* LiIrF5 (space group C2/c): ML-hybrid DFT (HSE06) estimated E_g (direct) 2.43 eV
* hexagonal TlMgCl3 (space group P6_3/mmc): ML-hybrid DFT (HSE06) estimated E_g (direct) 5.19 eV